ML estimates for materials that may not exist (not simulated directly)

[ML-r2SCAN+rVV10] 86MgO-14HfO2 glass (mol%) (remark: a learned potential made the glass): energy of formation from the elements = -3.02 eV atom⁻¹
[ML-DFT-r2SCAN] Br3 Nb2 O3 (space group R-3m, rhombohedral), (10-17) facet: WF = 5.24 eV
[ML-DFT-r2SCAN] Rh1 Si1 Y1 (space group Pnma, orthorhombic), (100) facet: r²SCAN adsorption energy of H = -0.73 eV
[ML-DFT-r2SCAN] N1 Pd2 Ti2 (space group R-3m, rhombohedral), (10-11) facet: WF = 3.88 eV
[ML-DFT-r2SCAN] ScZn on GaN(000-1): areal energy density of the interface = -0.20 J m⁻²
[ML-DFT-r2SCAN] platinum (Pt) (space group Fm-3m, cubic), dilute Co dopant: ΔH_sol (elemental solute reference) = -0.65 eV
[ML-r2SCAN with HSE06's shift] Hf0.53Si0.47O0.255N1.163 glass (remark: a learned potential made the glass; this method failed a lab check): estimated Tauc gap = 3.40 eV
[ML-r2SCAN+rVV10 with HSE06 band edges] tetragonal WSi2(001)/trigonal MgAl2C2(0001) (remark: this method failed a lab check): ΦBn = 1.56 eV